formula, symmetry, system, theory, isotopically pure lattice thermal conductivity [W/(m K)]
LaW4Se10, #160, at 300 K, ML-r2SCAN+rVV10, 8